Formula; Case; Theory; Remark; Transition level above valence band (+1/0) [eV]
M-LiTa3O8; hydrogen interstitial defect; ML-DD-RSH-CAM; further charges may be stable; 5.5